Predictions of a model fitted to DFT for known or invented materials:

When an arsenic dopant on a tellurium site in BeTe (beryllium telluride) [P6_3mc, #186] is calculated with ML-r2SCAN with HSE06 band edges (remark: further charges may be stable), the charge-state transition level (0/-1) referenced to the VBM is 0.20 eV.
We ran ML-r2SCAN+rVV10 on AgMg(110) on TiO2(110) (rutile structure) (remark: this method failed a lab check) and found that its ideal work of separation (W_sep) is 1.73 J m-2.
We ran ML-r2SCAN+rVV10 on ordered Si0.75Ge0.25S2 [P2_1, #4] and found that its shear modulus G is 15.3 GPa.
When a-MgO-TiO2 (molar ratio 53:47) is calculated with ML-r2SCAN+rVV10 (remark: a learned potential made the glass), the Young's modulus is 124 GPa.
We ran ML-r2SCAN+rVV10 on the neutral zinc vacancy in ordered Cd0.5Zn0.5S [P-4m2, #115] (Zn-rich) and found that its defect formation enthalpy ΔH_f is 4.54 eV.
We ran ML-r2SCAN on a Li3AuSe2(010) slab [Ibam, #72] and found that its ionisation energy is 4.72 eV.
We ran ML-r2SCAN+rVV10 on amorphous Ge0.22Te0.18Se0.6 (remark: a learned potential made the glass) and found that its volumetric mass density is 4.47 g/cc.
When MgCdGe2P4 [I-4, #82] is calculated with ML-r2SCAN, the average linear thermal expansivity at T = 300 K is 5.3 10⁻⁶/K.
We ran ML-r2SCAN+rVV10 with HSE06 band edges on a film of hexagonal BN (0001) on KNdS2 (10-11), fit 2 (remark: 4f levels left out) and found that its valence band discontinuity ΔE_v (positive if higher in BN) is -1.16 eV.
We ran ML-r2SCAN on a Mg2InAsN4(120) slab [Pmn2_1, #31] and found that its surface energy is 1.50 J m-2.
When BiFe3O6 [P2_1, #4] is calculated with ML-HSE06, the predicted band gap is 3.26 eV.
When β-In0.25Ga1.75O3/β-AlGaO3 on β-Al0.5In0.25Ga1.25O3(001) is calculated with an ML model of a dielectric-dependent hybrid + SOC (remark: this method failed a lab check), the conduction band discontinuity ΔE_c (positive if higher in β-AlGaO3) is 1.02 eV.
When Bi2TeO5 (100) with a Co2B (110) overlayer, fit 2 is calculated with ML-r2SCAN+rVV10 with HSE06 band edges (remark: this method failed a lab check), the Schottky barrier Φ_n is 1.02 eV.
We ran ML-r2SCAN+rVV10 on C14H14N4O6 [P-1, #2] and found that its average electron effective mass is 5.7 m_0.
We ran an ML model of a dielectric-dependent hybrid + SOC on AgTa0.75Nb0.25O3/La0.5Y0.5ScO3 on PbHfO3(001) (remark: this method failed a lab check) and found that its valence band discontinuity ΔE_v (positive if higher in AgTa0.75Nb0.25O3) is 0.74 eV.
We ran ML-r2SCAN on V7Ag2Te8S8N2 [P3m1, #156] and found that its predicted band gap is 0.00 eV.